Estimated by a model fitted to DFT

* hafnon, HfSiO4, La_Si-K_i complex: surrogate HSE06 (remark: shallow levels aren't counted) position of the 0/-2 level above the VBM 6.52 eV
* 3C-SiC, B atom occupying a C site next to a Cl atom occupying a C site: surrogate HSE06 (remark: shallow levels aren't counted) transition level above valence band (+2/+1) 1.78 eV
* o-HfO2 (space group Pca21), B_Hf-W_Hf complex: ML-estimated HSE06 (remark: shallow levels aren't counted) -1/-2 charge-state transition energy above the VBM 4.95 eV
* monoclinic ZrO2, nearest-neighbour pair of a vacant O site and Ni occupying one Zr site: estimated HSE06 (remark: shallow levels aren't counted) thermodynamic charge transition level (+2/+1) from the valence band 1.14 eV
* rutile SnO2, P_Sn-N_i complex: estimated HSE06 (remark: shallow levels aren't counted) ε(+1/0) − E_V 1.97 eV
* rutile GeO2, Zn on Ge's site next to interstitial Fe: ML-predicted HSE06 (remark: shallow levels aren't counted) location of ε(+2/+1) above the valence band edge 0.28 eV
* zinc-blende BAs, As_B substitution paired with Hf in place of one B atom: surrogate HSE06 (remark: shallow levels aren't counted) +3/+2 level relative to the VBM 0.36 eV
* diamond cubic Si (space group Fd-3m), complex of Se at a Si site and an extra, interstitial Cu atom: surrogate HSE06 (remark: shallow levels aren't counted) ε(+1/0) referenced to the valence band edge 0.89 eV
* 2H-WSe2 (space group P63/mmc), complex of substitutional germanium on the tungsten sublattice and the tungsten vacancy: surrogate HSE06 (remark: shallow levels aren't counted) transition level above valence band (-1/-2) 0.73 eV
* bixbyite In2O3 (space group Ia-3), vacancy left by a missing In atom paired with substitutional La on the In site at nearest-neighbour distance: surrogate HSE06 (remark: shallow levels aren't counted) E(+1/0) − E_VBM 0.98 eV
* wurtzite AlN, Li on Al's site next to Si on N's site: estimated HSE06 (remark: shallow levels aren't counted) location of ε(+3/+2) above the valence band edge 1.46 eV
* 2H-MoS2 (space group P63/mmc), N on S's site next to Si on S's site: ML-estimated HSE06 (remark: shallow levels aren't counted) ε(+1/0) referenced to the valence band edge 0.05 eV
* theta-Al2O3, nearest-neighbour pair of the Ca_Al substitutional defect and Zn substituting for Al: ML-estimated HSE06 (remark: shallow levels aren't counted) ε(-1/-2) above the valence band maximum 1.78 eV
* HfZrO4 (space group Pc), La on Zr's site next to W on Zr's site, an ordered alloy: surrogate HSE06 (remark: shallow levels aren't counted) location of ε(-2/-3) above the valence band edge 5.11 eV
* cubic Sc2O3 (space group Ia-3), Zn on Sc's site next to interstitial Ni: ML-estimated HSE06 (remark: shallow levels aren't counted) E(+2/+1) − E_VBM 1.05 eV
* MgO (space group Fm-3m, #225), vanadium at an interstitial site adjacent to a substitutional Hf impurity at the Mg site: ML-HSE06 hybrid DFT (remark: shallow levels aren't counted) transition level above valence band (+3/+2) 4.31 eV
* cubic ZnS, K at an interstitial site as a nearest neighbour of the Zn monovacancy: ML-estimated HSE06 (remark: shallow levels aren't counted) transition level for +1/-1 relative to the VBM 0.49 eV
* germanium, first-neighbour pair formed by Zn substituting for Ge and a single O interstitial: ML-estimated HSE06 (remark: shallow levels aren't counted) transition level above valence band (0/-1) 0.08 eV
* cubic diamond (carbon), defect pair of an interstitial vanadium atom and substitutional sulfur: ML-HSE06 (remark: shallow levels aren't counted) (+2/+1) charge transition level above the VBM 1.29 eV
* α-quartz SiO2 (space group P3221), substitutional Cu on the Si site in the first coordination shell of the Li-on-Si substitution: ML-HSE06 (remark: shallow levels aren't counted) thermodynamic charge transition level (0/-1) from the valence band 2.44 eV
* wurtzite GaN (space group P63mc), K interstitial and C on the N sublattice side by side: ML-estimated HSE06 (remark: shallow levels aren't counted) E(+1/0) − E_VBM 0.38 eV
* beta-Ga2O3 (space group C2/m), complex of a single Na interstitial and Sb occupying one Ga site at nearest-neighbour separation: ML-estimated HSE06 (remark: shallow levels aren't counted) energy of the +3/+1 transition above the valence band top 2.95 eV
* hexagonal La2O3, vacancy of O next to interstitial La: ML-predicted HSE06 (remark: shallow levels aren't counted) location of ε(+5/+3) above the valence band edge 3.17 eV
* SiGe, ordered as zinc blende (the real alloy is random), single Na interstitial paired with a vacancy left by a missing Si atom at nearest-neighbour distance: surrogate HSE06 (remark: shallow levels aren't counted) +1/0 level, VBM-referenced 0.05 eV
* rhombohedral LaAlO3, Mo on the Al site next to Mo substituting for La: ML-HSE06 (remark: shallow levels aren't counted) transition level above valence band (+3/+2) 2.73 eV
* cubic Y2O3 (space group Ia-3), Fe replacing an Y atom paired with N replacing an O atom: ML-estimated HSE06 (remark: shallow levels aren't counted) transition level above valence band (-1/-2) 3.66 eV
* orthorhombic Si2N2O, complex of Fe substituting for Si and Sn at a Si site: ML-HSE06 (remark: shallow levels aren't counted) ε(-1/-2) above the valence band maximum 4.54 eV
* fluorite CaF2, Ni at an interstitial site adjacent to O on the F sublattice: ML-estimated HSE06 (remark: shallow levels aren't counted) -1/-2 ionization level above the VBM 9.4 eV
* wurtzite ZnO, Nb_Zn-Zn_i pair: ML-HSE06 (remark: shallow levels aren't counted) +5/+4 ionization level above the VBM 0.86 eV